Predictions of a model fitted to DFT for real and hypothetical materials (not first-principles results):

Ge–Sb–Se glass (51 at.% Ge, 22 at.% Sb and 27 at.% Se) by ML-hybrid DFT (HSE06) (remark: a learned potential made the glass) => predicted energy gap excluding band tails 1.4 eV
Ge–As–Sb–Se glass (12 at.% Ge, 11 at.% As, 34 at.% Sb and 43 at.% Se) by ML-r2SCAN+D3 (remark: a learned potential made the glass) => predicted energy gap excluding band tails 1.3 eV
Ga–Se glass (23 at.% Ga and 77 at.% Se) by ML-hybrid DFT (HSE06) (remark: a learned potential made the glass) => predicted energy gap excluding band tails 1.9 eV
YSiScAlO$_{x}$ glass (Y:Si:Sc:Al = 57:21:12:10) by ML-DFT (r2SCAN) (remark: a learned potential made the glass) => predicted gap with tail states 4.4 eV